# ML estimates for real and hypothetical materials

Formula  Space group  Method  Shear modulus [GPa]
Li5Ti9Al4Fe3N17  I4/mmm  ML-DFT-r2SCAN  162
orthorhombic intermetallic Ti₃VGa₂  Cmmm  ML-r²SCAN+rVV10  64
rhombohedral intermetallic Gd₃Sn₅  R3̄m  ML-DFT-r2SCAN  31.7
rhombohedral K₃GaBr₆ (potassium gallium bromide)  R3̄c  ML-r²SCAN+rVV10  7.6